Estimates, from a fitted model

For each compound: ML-estimated fundamental gap [eV]; ML-estimated thermal conductivity k [W/(m K)]; ML-estimated energy of formation [eV/atom]; ML-estimated Debye temperature [K]
CdBiFO2 = 3.09 1.5 -1.6 240
Er0.8Tm1.2Sn2O7 = 4.68 2.0 -2.9 480
Ag0.048Cu0.272Bi2Se3 = 0.67 0.62 -0.32 160
GaTi2KO6 = 3.51 2.9 -2.9 520
Co1.62Al1.38O4 = 3.12 8 -2.4 640
erbium trihydride = 2.55 6.7 -0.62 420
Ca3Cu0.8Ni1.2F2O4 = 2.29 2.9 -2.7 440
TmV2GaO8 = 3.16 4.0 -2.7 440
CrFePr1.7Sc0.3O6 (R3c) = 1.88 3.3 -3.0 490
LaPI5O16 = 4.33 1.1 -1.0 240
Cs2Cd3S4O12 = 4.86 1.2 -1.6 240
Cu2RbSeS6 = 1.93 1.0 -0.38 230
SnS1.94Se0.06 = 2.13 3.6 -0.52 230
ZnErB5O10 = 6.96 6.0 -2.8 700
CrSO6 = 1.99 3.4 -1.4 280
AsKS2 = 2.23 1.5 -0.73 190
YCdBrO2 = 3.88 3.3 -2.6 270
InDy4AsS9 = 2.15 0.78 -1.7 280
Li2K0.07Na0.93Sb = 1.50 2.5 -0.65 310
Co1.9Ba0.1GeO4 = 3.16 3.8 -1.7 490
Bi2SI0.6Br1.4O11 = 3.80 0.9 -0.73 230
AgCuAl2S4 = 3.31 1.3 -1.0 320
AlInAg2Se4 = 1.88 0.60 -0.59 190
V2Cu3O1.6S6.4 (P-1) = 1.11 2.3 -0.80 260